Machine-learning estimates, not calculations

ML-HSE06 run on diamond cubic Si (Fd-3m), one Cu atom in an interstitial position and one Cl atom in an interstitial position on neighbouring sites (remark: shallow levels aren't counted) finished: ε(+2/+1) above the valence band maximum = 0.47 eV
surrogate HSE06 run on wurtzite AlN (P63mc), one C atom in place of a host N atom and an extra Fe atom between lattice sites side by side (remark: shallow levels aren't counted) finished: ε(+1/0) − E_V = 2.34 eV
ML-estimated HSE06 run on 4H-SiC, Al on the C site paired with substitutional Be on the Si sublattice (remark: shallow levels aren't counted) finished: -1/-2 ionization level above the VBM = 2.19 eV
surrogate HSE06 run on polar orthorhombic HfO2, N_O substitutional defect paired with Sc at a site normally held by Hf at nearest-neighbour distance finished: charge-conserving binding energy for N_O(0) + Sc_Hf(-1) → N_O–Sc_Hf(-1) = -0.05 eV